Estimated by a model fitted to DFT

Calculations on GdSb (100) on top of HoHg (110) with estimated r2SCAN+rVV10 yield a work per unit area to separate the interface into two free surfaces of 1.8 J/m2.
Calculations on Fm-3m Pd(110) on Pnma LaRhO3(001) with estimated r2SCAN+rVV10 (remark: this method failed a lab check: work of separation) yield a work per unit area to separate the interface into two free surfaces of 2.2 J/m2.
With estimated r2SCAN+rVV10, we obtain for Al(111) on ZrN(001) (rock salt structure) (remark: this method has passed no lab check, and failed one on pairs that react) a reversible work per unit area to separate the interface into two free surfaces of 1.8 J/m2.
Calculations on Ta (110) on top of RuAl₂ (001) with estimated r2SCAN+rVV10 (remark: this method failed a lab check: work of separation) yield a work per unit area to separate the interface into two free surfaces of 4.3 J/m2.
With estimated r2SCAN+rVV10, we obtain for NbSe₂ (0001) on top of Fe (110) a work per unit area to separate the interface into two free surfaces of 1.8 J/m2.
With estimated r2SCAN+rVV10, we obtain for Re (0001) on a TiSi (001) substrate (remark: this method has passed no lab check, and failed one on pairs that react) a reversible work per unit area to separate the interface into two free surfaces of 4.2 J/m2.
With estimated r2SCAN+rVV10, we obtain for TiTc (100) on top of Cr₅B₃ (112) a work per unit area to separate the interface into two free surfaces of 5.7 J/m2.
With estimated r2SCAN+rVV10, we obtain for Ir (100) on top of cubic CdS (100) (remark: this method failed a lab check: work of separation) a work per unit area to separate the interface into two free surfaces of 2.8 J/m2.
Calculations on Cu (001) on a RuSi (110) substrate with estimated r2SCAN+rVV10 (remark: this method has passed no lab check, and failed one on pairs that react) yield a reversible work per unit area to separate the interface into two free surfaces of 3.2 J/m2.
Calculations on Fm-3m Al(100) on C2/c Ta2O5(100) with estimated r2SCAN+rVV10 (remark: this method failed a lab check: work of separation) yield a work per unit area to separate the interface into two free surfaces of 0.9 J/m2.
With estimated r2SCAN+rVV10, we obtain for TaIr₃ (111) on top of TmTl (111) a work per unit area to separate the interface into two free surfaces of 3.5 J/m2.
With estimated r2SCAN+rVV10, we obtain for Ta₂GaC (0001) on top of Au (110) a work per unit area to separate the interface into two free surfaces of 4 J/m2.
With estimated r2SCAN+rVV10, we obtain for Pt (001) on an IrSi (011) substrate (remark: this method has passed no lab check, and failed one on pairs that react) a reversible work per unit area to separate the interface into two free surfaces of 4 J/m2.
With estimated r2SCAN+rVV10, we obtain for tetragonal MoO₂ (001) on top of Co₂MnSn (111) a work per unit area to separate the interface into two free surfaces of 2.7 J/m2.
With estimated r2SCAN+rVV10, we obtain for TiAl (101) on a MoO₂ (−101) substrate (remark: this method has passed no lab check, and failed one on pairs that react) a reversible work per unit area to separate the interface into two free surfaces of 3.2 J/m2.
Calculations on Ag (111) on top of Nb₃B₂ (110) with estimated r2SCAN+rVV10 yield a work per unit area to separate the interface into two free surfaces of 2.9 J/m2.
Calculations on TaP (103) on top of CaF₂ (111) with estimated r2SCAN+rVV10 (remark: this method failed a lab check: work of separation) yield a work per unit area to separate the interface into two free surfaces of 0.6 J/m2.
With estimated r2SCAN+rVV10, we obtain for Rb₂Se (110) on top of NaInSe₂ (10-14) a work per unit area to separate the interface into two free surfaces of 0.4 J/m2.
With estimated r2SCAN+rVV10, we obtain for MoN (10-10) on top of NdS₂ (100) (remark: this method failed a lab check: work of separation) a work per unit area to separate the interface into two free surfaces of 1.4 J/m2.
Calculations on Na (110) on top of Ta₃Al₂C (100) with estimated r2SCAN+rVV10 yield a work per unit area to separate the interface into two free surfaces of 1.5 J/m2.
With estimated r2SCAN+rVV10, we obtain for β-W (100) on top of PdGa (110) a work per unit area to separate the interface into two free surfaces of 4.2 J/m2.
With estimated r2SCAN+rVV10, we obtain for CdAs₂ (100) on top of PbF₂ (111) a work per unit area to separate the interface into two free surfaces of 0.4 J/m2.
With estimated r2SCAN+rVV10, we obtain for P-6m2 NbN(10-12) on P63/mmc MnSb(10-10) a work per unit area to separate the interface into two free surfaces of 2.9 J/m2.
With estimated r2SCAN+rVV10, we obtain for CuAu (110) on top of FeB (001) a work per unit area to separate the interface into two free surfaces of 2.9 J/m2.